Learned estimates of DFT results for real and hypothetical materials (not first-principles results):

monoclinic Hf2SrBaTe3S3 [C2/m] was studied in ML-r²SCAN+rVV10, where its estimated rate of change of the minimum vertical gap with the natural logarithm of volume equals 2.4 eV.
monoclinic C13H15CuN3S5 [Pc] was studied in ML-r²SCAN+rVV10, where its estimated rate of change of the minimum vertical gap with the natural logarithm of volume equals 0.1 eV.
Within ML-r²SCAN+rVV10, orthorhombic TiSi2S6 [Fdd2] is found to have an estimated rate of change of the minimum vertical gap with the natural logarithm of volume of 0.7 eV.
orthorhombic IrTl4I6 [Cccm] was studied in ML-r²SCAN+U+rVV10, where its estimated rate of change of the minimum vertical gap with the natural logarithm of volume equals 1.4 eV.
Within ML-r²SCAN+rVV10, triclinic PtSe6Br2 [P-1] is found to have an estimated rate of change of the minimum vertical gap with the natural logarithm of volume of 1.7 eV.
Within ML-r²SCAN+rVV10, SrSnSe3 [Pnma] is found to have an estimated rate of change of the minimum vertical gap with the natural logarithm of volume of 0.7 eV.
Within ML-r²SCAN+rVV10, rhombohedral ordered ZnTe0.8S0.2 [R3m] is found to have an estimated rate of change of the minimum vertical gap with the natural logarithm of volume of -1.4 eV.
monoclinic V8DyO12 [C2/c] was studied in ML-r²SCAN+U (remark: 4f levels left out), where its estimated rate of change of the minimum vertical gap with the natural logarithm of volume equals 0.7 eV.
monoclinic BaAsF5 [C2/c] was studied in ML-r²SCAN+U, where its estimated rate of change of the minimum vertical gap with the natural logarithm of volume equals -0.5 eV.
rhombohedral Cr2FeScO6 [R3] was studied in ML-r²SCAN+U, where its estimated rate of change of the minimum vertical gap with the natural logarithm of volume equals 0.5 eV.
Within ML-r2SCAN meta-GGA, Ba3Lu2O5S [R-3] is found to have an estimated rate of change of the minimum vertical gap with the natural logarithm of volume of -1.3 eV.
HgF2·H2O [P21/c] was studied in ML-r²SCAN+rVV10, where its estimated rate of change of the minimum vertical gap with the natural logarithm of volume equals 0.3 eV.